However they are worded, all statements below give machine-learned estimates of the named method's results, not calculations or measurements. Some random noise has been added.

Property: complex binding energy for neutral pair from neutral constituents (positive = bound); system: the oxygen-ruthenium pair (O_Se–Ru_i) in ZnSe; ML-HSE06 value: 1.1 eV.
[ML-r2SCAN] The interfacial dopant segregation energy for one In atom in place of a host Si atom at the interface of LaRh₃ (relaxed from COD 1539391) on Si (111) (remark: an idealized interface) is -1.63 eV.
We report the ML-HSE06 complex binding energy for neutral defects (positive means attraction) for an iron–oxygen defect pair (Fe_i–O_i) in α-germanium as 0.49 eV.
Based on ML-HSE06, the complex binding energy for neutral pair from neutral constituents (energy cost of separating the pair) for the Cd_{Si}–Sc_{i} complex in 4H-SiC is estimated at about 4.1 eV.
At the ML-HSE06 level, the pair binding energy (energy released on pairing) for neutral defects for a Hf(Si)-Pd(Ge) pair in zinc-blende Si₀.₅Ge₀.₅ (ordered mixed crystal) is about 1.6 eV.
